Calculated results with some random noise added

compound, space group, system, functional, remark, result
Ge, Fd-3m, "vacancy-assisted N on Ge sites (with V_Ge), q = -1, diamond-cubic", approximate HSE06, "At the lowest form or the saddle a carrier is only weakly bound, and spreads over much of the supercell", activation energy for migration (in all three dimensions) 2.29 eV
fluorite-type CaF2, -, "interstitial vanadium diffusion, charge state +2, unpaired electrons: 3", approximate r2SCAN meta-GGA, "r2SCAN's barrier changed by -0.35 eV from the smaller supercell to the larger, so it may not be converged in the cell's size", migration barrier in all three dimensions 2.03 eV
Al2O3, R-3c, "Cl_O + V_O complex, q = +3, corundum", approximate r2SCAN, -, hopping barrier for long-range diffusion (in all three dimensions) 2.24 eV
SiC, P63mc, "Hf in interstitial configuration carrying total charge +4, 4H", approximate HSE06, -, hopping barrier for long-range diffusion (within the (0 0 1) plane) 2.31 eV